1. Ge/In₀.₃₁₂₅Al₀.₆₈₇₅As₀.₃₁₂₅P₀.₆₈₇₅ interface, (001) orientation, at the in-plane lattice constant of InP: ML-HSE06+SOC (remark: this method failed a lab check) electron barrier from the first layer into the second 0.36 eV
2. BeW6O12 (R-3): ML-r2SCAN and HSE06 electronic permittivity 5.85
3. Nb₂Mg₃Si₄O₁₄ (C2/c, no. 15): ML-r2SCAN+U hole mass 6.6 m_e
4. HfLi₂O₃ (C2/c, no. 15): ML-HSE06 estimated band gap 6.16 eV
5. Fe(100)–1L-SnSe interface: ML-r2SCAN+rVV10 with HSE06 band edges (remark: this method failed a lab check) electron barrier 0.59 eV
6. CoSi₂(111)–1L-α-In₂Se₃ (tetrahedral In down) interface: ML-r2SCAN+rVV10 with HSE06 band edges (remark: this method failed a lab check) electron barrier 0.77 eV
7. Mg₂SrN₂ (P3̄m1, no. 164), vanadium-on-Mg substitution: ML-HSE06 (remark: further charges may be stable) transition level above valence band (+1/0) 2.47 eV
8. V₂H₁₄C₈Se₁₄IN (P1̄, no. 2): ML-r2SCAN+rVV10 shear modulus 6.0 GPa